# Learned estimates of DFT results (not simulated directly)

According to ML-r2SCAN, the Hf3Al/a-ZrO2 interface (remark: a learned potential made the glass) has an unrelaxed interfacial separation energy per unit area of 4.0 J/m2.

According to ML-r2SCAN, the Al3W/a-SiO2 interface (remark: a learned potential made the glass) has an unrelaxed interfacial separation energy per unit area of 0.7 J/m2.

At the ML-r2SCAN level, crystalline Hf3WC4 on amorphous HfO2 (remark: a learned potential made the glass) shows an unrelaxed interfacial separation energy per unit area of 2.1 J/m2.

According to ML-r2SCAN, W3V on amorphous Al2O3 (remark: a learned potential made the glass) has an unrelaxed interfacial separation energy per unit area of 2.6 J/m2.

At the ML-r2SCAN level, crystalline ReTa on amorphous SiO2 (remark: a learned potential made the glass) shows an unrelaxed interfacial separation energy per unit area of 2.4 J/m2.

At the ML-r2SCAN level, the Ru3Hf/a-Al2O3 interface (remark: a learned potential made the glass) shows an unrelaxed interfacial separation energy per unit area of 2.4 J/m2.

According to ML-r2SCAN, the crystalline HfW/a-HfO2 interface (remark: a learned potential made the glass) has an unrelaxed interfacial separation energy per unit area of 3.8 J/m2.

At the ML-r2SCAN level, the Ru3Pd/a-Al2O3 interface (remark: a learned potential made the glass) shows an unrelaxed interfacial separation energy per unit area of 1.3 J/m2.

At the ML-r2SCAN level, largely disordered Zn3W on amorphous HfO2 with 4.5 O/nm² between them (remark: a learned potential made the glass) shows an unrelaxed interfacial separation energy per unit area of 2.7 J/m2.

At the ML-r2SCAN level, the Cd/a-HfSiO4 interface, with 7 O/nm² at the interface (remark: a learned potential made the glass) shows an unrelaxed interfacial separation energy per unit area of 2.2 J/m2.

According to ML-r2SCAN, largely disordered PbRu on amorphous Al2O3 (remark: a learned potential made the glass) has an unrelaxed interfacial separation energy per unit area of 0.4 J/m2.

At the ML-r2SCAN level, the Mo3Al/a-SiO2 interface (remark: a learned potential made the glass) shows an unrelaxed interfacial separation energy per unit area of 1.2 J/m2.

At the ML-r2SCAN level, the crystalline WNiC2/a-HfO2 interface (remark: a learned potential made the glass) shows an unrelaxed interfacial separation energy per unit area of 1.5 J/m2.

According to ML-r2SCAN, the crystalline ZrAlC2/a-ZrO2 interface (remark: a learned potential made the glass) has an unrelaxed interfacial separation energy per unit area of 3.5 J/m2.

At the ML-r2SCAN level, the RhRu/a-ZrO2 interface (remark: a learned potential made the glass) shows an unrelaxed interfacial separation energy per unit area of 2.0 J/m2.

According to ML-r2SCAN, the Rh3Hf/a-ZrO2 interface (remark: a learned potential made the glass) has an unrelaxed interfacial separation energy per unit area of 2.6 J/m2.

At the ML-r2SCAN level, the MoW/a-HfO2 interface (remark: a learned potential made the glass) shows an unrelaxed interfacial separation energy per unit area of 2.8 J/m2.

According to ML-r2SCAN, Zr3Ti on amorphous ZrO2 with 7 O/nm² between them (remark: a learned potential made the glass) has an unrelaxed interfacial separation energy per unit area of 3.3 J/m2.

At the ML-r2SCAN level, the crystalline Hf3ZrN4/a-ZrO2 interface, with 2 O/nm² at the interface (remark: a learned potential made the glass) shows an unrelaxed interfacial separation energy per unit area of 4.7 J/m2.

At the ML-r2SCAN level, the crystalline Ti3Cd/a-HfO2 interface (remark: a learned potential made the glass) shows an unrelaxed interfacial separation energy per unit area of 3.6 J/m2.

According to ML-r2SCAN, the MoBi/a-SiO2 interface (remark: a learned potential made the glass) has an unrelaxed interfacial separation energy per unit area of 0.0 J/m2.

At the ML-r2SCAN level, crystalline Mo3W on amorphous ZrO2 (remark: a learned potential made the glass) shows an unrelaxed interfacial separation energy per unit area of 2.7 J/m2.

According to ML-r2SCAN, the Au3Ni/a-ZrO2 interface (remark: a learned potential made the glass) has an unrelaxed interfacial separation energy per unit area of 0.8 J/m2.

At the ML-r2SCAN level, the Al3Ga/a-HfO2 interface (remark: a learned potential made the glass) shows an unrelaxed interfacial separation energy per unit area of 2.0 J/m2.